Within ML-r²SCAN, Ra3SeO6 (R-3, no. 148) is found to have a cohesive energy Ec of 4.54 eV atom⁻¹.
Within ML-r²SCAN, KBa3Ta4O12 (Im-3m) is found to have a cohesive energy Ec of 6.79 eV atom⁻¹.
Within ML-r²SCAN, Cu3In2TiZrY2 (P2, no. 3) is found to have a cohesive energy Ec of 4.23 eV atom⁻¹.
GaZrGeSi (P4/nmm, no. 129) was studied in ML-r²SCAN, where its cohesive energy Ec equals 4.68 eV atom⁻¹.
Mg2Zn3Al2 (C2/m) was studied in ML-r²SCAN, where its cohesive energy Ec equals 2.15 eV atom⁻¹.
Within ML-r²SCAN, AlMg2Y2Ca (P4/nmm, no. 129) is found to have a cohesive energy Ec of 3.02 eV atom⁻¹.
Within ML-r²SCAN, Rh5Ac (P6/mmm, no. 191) is found to have a cohesive energy Ec of 5.48 eV atom⁻¹.
ZrUSc2MnN5 (Cm, no. 8) was studied in ML-r²SCAN, where its cohesive energy Ec equals 6.32 eV atom⁻¹.